* ZnV4O11 (P-1): ML-DFT-r2SCAN energy of formation -2.37 eV/atom
* Mn(SO4)2 (manganese(IV) sulfate) (C2/m): ML-DFT-HSE06 electronic permittivity 3.38
* La4C2F (R-3m): ML-DFT-HSE06 predicted band gap 0.00 eV
* Ti(SO4)(OH)2 (P21/c), evaluated at temperature T = 300 K: ML-DFT-r2SCAN isotopically pure lattice thermal conductivity 2.12 W/(m K)
* Th2RuC (Cmcm), (221) surface plane: ML-RPBE adsorption energy of C by RPBE 1.72 eV
* Mg7Rh3 (C2/m): ML-DFT-r2SCAN predicted band gap 0.00 eV
* ErIn6Sn6 (Immm): ML-r2SCAN, quasi-harmonic to first order mean linear thermal expansion at 300 K by r2SCAN 20.7 10⁻⁶/K
* Sr3Pt2 (P4/mbm), (001) surface: ML-DFT-r2SCAN work function 2.55 eV
* GdPdSbO6 (P312): ML-r2SCAN+U (remark: without LO-TO splitting) top optical phonon 676 cm-1
* Ru(0001)/MnP-type NiGe(011): ML-r2SCAN+rVV10 (remark: this method failed a lab check) work of separation 3.33 J/m²
* two-layer CrSeS4: ML-r2SCAN+rVV10 (remark: this method failed a lab check) work of separation 0.312 J/m²
* CoPt(001)/LaVO4(011): ML-r2SCAN+rVV10 with HSE06 band edges (remark: this method failed a lab check) electron barrier 0.92 eV